All values below are estimates from a machine-learned model of what the named method would give, not calculations or measurements. Some random noise has been added.

The estimated r2SCAN+rVV10 result for the relaxed film-substrate work of separation of the W(110)/WO2(111) (tugarinovite structure) interface after the addition of an amount of P equivalent to 0.88 ML (remark: this method has passed no lab check, and failed one on pairs that react) is 0.6 J/m2.
The estimated r2SCAN relaxed work of separation (impurity left on the energetically preferred surface) for the RuAl(110)/Sr-ended orthorhombic perovskite-type SrZrO3(101) interface after the addition of Ti at 4.5 atoms per nm² (remark: not checked against measurements) is 1.6 J/m2.
Applied to Mo2N on Ge(001) with interstitial vanadium at the interface (remark: an idealized interface), estimated r2SCAN gives the segregation energy (best interface site versus semiconductor bulk, negative values favour pile-up) as -2.78 eV.
The entry for Pd substituting for Zn directly beside As substituting for Zn in wurtzite ZnO records the estimated HSE06 pair stabilization energy (energy saved by combining two neutral defects into a neutral complex) as 2.5 eV.
Estimated r2SCAN puts the segregation energy per dopant atom for an extra Hf atom between lattice sites at the interface of Ca5Si3 on Ge(001) (remark: an idealized interface) at -2.9 eV.
For an interstitial vanadium atom in the interfacial region of TiSi/SiGe(110) (remark: an idealized interface), the estimated r2SCAN segregation energy is -2.4 eV.
For one Ge atom in place of a host Mo atom directly beside one Ag atom adsorbed on the sheet in monolayer MoSe2, the association energy (energy released on pairing, with all species neutral) at the estimated HSE06 level of theory is about 1.7 eV.
Evaluating the pairwise binding energy for a single Nb interstitial and the Mo interstitial side by side in cubic BN (remark: all defects neutral) with estimated HSE06 gives 3.8 eV.
The estimated HSE06 result for the defect-defect binding energy of the nearest-neighbour configuration of an interstitial W atom and interstitial H in tetragonal SrTiO3 (remark: all defects neutral) is 0.9 eV.
In estimated HSE06, the pair binding strength (energy by which the neutral pair lies below its separate neutral constituents) associated with the first-neighbour pair formed by Ca occupying one Ge site and the O_Ge substitutional defect in germanium is 3.1 eV.
The table lists the estimated HSE06 total binding energy (energy released on assembling the neutral cluster from isolated neutral defects) for a vacancy whose nearest neighbours include one Bi and two B in Ge as 2.1 eV.
Our estimated HSE06 estimate of the interstitial detachment energy (cost of moving the added interstitial far from the cluster, all species neutral) for the BeV cluster in Ge after capturing the Li_i defect is 1.9 eV.
At the estimated r2SCAN level, the relaxed adhesion energy (work per area to split the interface, minimized over which surface keeps the impurity) for the Ni(111)/rhombohedral trifluoride-type AlF3(11-20) junction incorporating 13.0 S atoms per square nanometre (remark: not checked against measurements) is 0.2 J/m².
The estimated r2SCAN functional places the impurity-modified work of separation for the Cu3Au(111)-on-Co-ended CoSi(111) (FeSi structure) interface carrying 6.0e14 Ti atoms per square centimetre (remark: not checked against measurements) at about 2.6 J/m².
In the case of an interface between Mo and Si(001) containing Ag at an interstitial site (remark: an idealized interface), the segregation energy per dopant atom from estimated r2SCAN is about -1.7 eV.
For a pair of adjacent defects in Si comprising the Cl interstitial and substitutional Cu on the Si site, the binding energy (energy released when two neutral defects form a neutral pair) at the estimated HSE06 level of theory is 1.3 eV.
